Surrogate-model predictions

* Fm$\bar{3}$m SnTe(100) on P$\bar{3}$m1 SnSe$_{2}$(0001): ML-predicted r2SCAN+rVV10 work of separation per unit area 0.33 J/m^2
* P6$_{3}$/mmc Zn(10$\bar{1}$0) on Pm$\bar{3}$m TbHg(111): ML-predicted r2SCAN+rVV10 work of separation per unit area 2.01 J/m^2
* Pa$\bar{3}$ PdAs$_{2}$(100) on P4/nmm TmOI(001): ML-predicted r2SCAN+rVV10 (remark: this method failed a lab check: work of separation) work of separation per unit area 0.31 J/m^2
* C2/m CuAl(001) on I4/mmm La$_{2}$BiO$_{2}$(101): ML-predicted r2SCAN+rVV10 work of separation per unit area 1.52 J/m^2
* Pca2$_{1}$ ZrO$_{2}$(100) on Cmcm CaSO$_{4}$(010): ML-predicted r2SCAN+rVV10 work of separation per unit area 0.81 J/m^2
* P6$_{3}$/mmc Mg(0001) on R$\bar{3}$m KSmS$_{2}$(0001): ML-predicted r2SCAN+rVV10 (remark: this method failed a lab check: work of separation) work of separation per unit area 0.16 J/m^2
* R$\bar{3}$m B$_{6}$O(01$\bar{1}$2) on Pbcm TlF(100): ML-predicted r2SCAN+rVV10 work of separation per unit area 0.96 J/m^2
* In(101) on Li3PO4(010) (lithiophosphate structure): ML-predicted r2SCAN+rVV10 (remark: this method failed a lab check: a work of adhesion's change between two substrates) interface separation energy 0.35 J/m^2
* I4/m Nb$_{4}$N$_{5}$(100) on Fm$\bar{3}$m TaN(100): ML-predicted r2SCAN+rVV10 work of separation per unit area 2.6 J/m^2
* P$\bar{3}$m1 Ti$_{2}$O(01$\bar{1}$1) on Fm$\bar{3}$m TiN(100): ML-predicted r2SCAN+rVV10 work of separation per unit area 2.2 J/m^2
* Pm$\bar{3}$n Mo$_{3}$Ga(100) on I4/mmm Mn$_{2}$Au(001): ML-predicted r2SCAN+rVV10 work of separation per unit area 3.85 J/m^2
* Fe(110) on TaN-ended TaN(0001) (ε-TaN structure): ML-predicted r2SCAN+rVV10 (remark: this method has passed no lab check, and failed one on pairs that react) interface separation energy 3.14 J/m^2
* Ag(111) bonded to VSi-terminated V$_{3}$Si(001): ML-predicted r2SCAN+rVV10 (remark: this method has passed no lab check, and failed one on pairs that react) interface separation energy 2.61 J/m^2
* Pnma NiSi(111) on Pm$\bar{3}$m FeRh(110): ML-predicted r2SCAN+rVV10 work of separation per unit area 3.76 J/m^2
* Pnma BaCeO$_{3}$(001) on F$\bar{4}$3m CdSe(110): ML-predicted r2SCAN+rVV10 work of separation per unit area 1.03 J/m^2
* P$\bar{6}$m2 MoP(0001) on P$\bar{3}$m1 HfSe$_{2}$(0001): ML-predicted r2SCAN+rVV10 (remark: this method failed a lab check: work of separation) work of separation per unit area 1.87 J/m^2
* I4/m Ta$_{4}$N$_{5}$(100) on Im$\bar{3}$m V(100): ML-predicted r2SCAN+rVV10 work of separation per unit area 4.75 J/m^2
* C2/m TaSb$_{2}$(001) on Pnma SrCaSi(100): ML-predicted r2SCAN+rVV10 (remark: this method failed a lab check: work of separation) work of separation per unit area 1.78 J/m^2
* I4/m Nb4N5(100) on I4/m Ti5Se4(110): ML-predicted r2SCAN+rVV10 work of separation per unit area 1.69 J/m^2
* Fm$\bar{3}$m Al(110) on P6$_{3}$/mmc LiO(11$\bar{2}$0): ML-predicted r2SCAN+rVV10 (remark: this method failed a lab check: work of separation) work of separation per unit area 5.55 J/m^2
* R$\bar{3}$c Cr$_{2}$O$_{3}$(0001) on P$\bar{3}$m1 CaCd$_{2}$P$_{2}$(0001): ML-predicted r2SCAN+rVV10 work of separation per unit area 1.33 J/m^2
* Pmc2$_{1}$ AlGaN$_{2}$(100) [wurtzite (11-20)] on I$\bar{4}$2d CuBSe$_{2}$(101): ML-predicted r2SCAN+rVV10 work of separation per unit area 1.35 J/m^2
* I4/mmm In(110) on R$\bar{3}$ ZnSnF$_{6}$(01$\bar{1}$2): ML-predicted r2SCAN+rVV10 (remark: this method failed a lab check: work of separation) work of separation per unit area 0.44 J/m^2
* Tl(0001) bonded to Mo$_{2}$B(101): ML-predicted r2SCAN+rVV10 (remark: this method has passed no lab check, and failed one on pairs that react) interface separation energy 1.99 J/m^2